Estimates for ideal, clean interfaces

## Pa-3 PdAs2(111) on P6/mmm LaCu2(0001)
ML-estimated r²SCAN+rVV10 results
W_sep: 3.12 J m-2

## cubic YNi₂(111) deposited on SiO₂(100) (P4₃2₁2)
ML-estimated r²SCAN+rVV10 results
remark: this method failed a lab check: work of separation
W_sep: 3.72 J m-2

## cubic ZrC(100) deposited on tetragonal TaNi₂(001)
ML-estimated r²SCAN+rVV10 results
W_sep: 3.34 J m-2

## I4/mmm NbPd3(112) on F-43m AlSb(110)
ML-estimated r²SCAN+rVV10 results
remark: this method failed a lab check: work of separation
W_sep: 2.17 J m-2